Surrogate-model predictions for real and hypothetical materials (not first-principles results).

With ML-r2SCAN, we obtain for the Sc-Pd-Ga compound Sc2PdGa2 (No. 65) a predicted VBM–CBM gap of 0.00 eV.